Rough figures, taken from calculations and perturbed at random

{"formula": "diamond (C)", "case": "nearest-neighbour pair of substitutional S on the C site and a single P atom replacing C", "xc": "approximate HSE06", "distance of the +1/-1 level below the conduction band [eV]": 1.72}
{"formula": "β-Si3N4", "sg": "P63/m", "case": "substitutional P on the Si site next to O occupying one N site", "xc": "approximate HSE06", "remark": "the host may rearrange around O_N(0)", "binding energy for all-neutral constituents [eV]": 3.72}
{"formula": "monoclinic ZrO2", "sg": "P21/c", "case": "Hf_Zr-Ti_Zr pair", "xc": "approximate HSE06", "stabilization energy of the pair in Hf_Zr(0) + Ti_Zr(-1) → Hf_Zr–Ti_Zr(-1) [eV]": -0.09}
{"formula": "2H-MoS2", "case": "P occupying one S site and substitutional W on the Mo site side by side", "xc": "approximate HSE06", "charge-neutral pair binding energy [eV]": -0.23}
{"formula": "BAs", "sg": "F-43m", "case": "Zn in interstitial configuration in charge state 0, zinc-blende", "xc": "approximate r2SCAN", "remark": "In r2SCAN a form with the displaced host atom further from the guest, or the host further rearranged, lies up to 0.3 eV below the lowest compact form", "migration barrier (in all three dimensions) [eV]": 0.06}
{"formula": "cubic Y2O3", "sg": "Ia-3", "case": "Al_Y-Zr_Y pair", "xc": "approximate HSE06", "equilibrium binding energy at mid-gap [eV]": 0.3}
{"formula": "fluorite CaF2", "case": "Al_int in the +1 charge state", "xc": "approximate r2SCAN", "long-range migration barrier (in all three dimensions) [eV]": 1.2}
{"formula": "corundum (Al2O3)", "case": "single C atom replacing Al adjacent to H at an interstitial site", "xc": "approximate HSE06", "energy lowering upon pairing, C_Al(-1) + H_i(+1) → C_Al–H_i(0) [eV]": 4.05}
{"formula": "h-BN", "case": "complex of one N atom in place of a host B atom and the B monovacancy at nearest-neighbour separation", "xc": "approximate HSE06", "remark": "the host may rearrange around N_B–v_B(-3); N_B–v_B(-3) may not be converged", "thermodynamic -2/-3 level above the valence band [eV]": 4.87}
{"formula": "β-Ga2O3", "case": "interstitially diffusing Ta, q = +3", "xc": "approximate HSE06", "remark": "In r2SCAN a form with the displaced host atom further from the guest, or the host further rearranged, lies up to 0.5 eV below the lowest compact form", "kinetic barrier to long-range diffusion (along [0 0 1]) [eV]": 1.48}
{"formula": "wurtzite GaN", "case": "substitutional lithium on the gallium sublattice beside iron in place of one gallium atom", "xc": "approximate HSE06", "binding energy (positive if they attract) (Fe_Ga(0) + Li_Ga(0) → Fe_Ga–Li_Ga(0)) [eV]": 0.49}
{"formula": "rutile SnO2", "case": "Al at a site normally held by Sn and the O monovacancy on neighbouring sites", "xc": "approximate HSE06", "complex binding energy with E_F at mid-gap [eV]": 1.52}
{"formula": "baddeleyite-type HfO2", "case": "complex of C in place of one O atom and Nb replacing a Hf atom", "xc": "approximate HSE06", "location of ε(+3/+2) above the valence band edge [eV]": 2.53}
{"formula": "alpha-BeO", "case": "B substituting for Be next to a vacancy on the Be site", "xc": "approximate HSE06", "energy lowering upon pairing, B_Be(-1) + v_Be(-2) → B_Be–v_Be(-3) [eV]": 0.18}
{"formula": "fcc Rh", "case": "Ti substituting Rh and migrating via a Rh vacancy", "xc": "approximate r2SCAN", "migration barrier (in all three dimensions) [eV]": 1.5}
{"formula": "Sc2O3", "sg": "Ia-3", "case": "migration of interstitial phosphorus, bixbyite, charge -1", "xc": "approximate r2SCAN", "hopping barrier for long-range diffusion (in all three dimensions) [eV]": 1.32}